Approximate values from a learned model for possibly hypothetical materials (not simulated directly).

[an ML model of the study of adsorption in HSE06+D4 (starting from r²SCAN's structures)] (110) cubic LiPdIn₂ surface in Fm3̄m: adsorption energy of S by HSE06+D4 = -1.4 eV
[ML-r²SCAN+rVV10] P63/mmc Hf(10-10) on Fm-3m CaO(100) (remark: this method failed a lab check): work of separation = 1.4 J/m²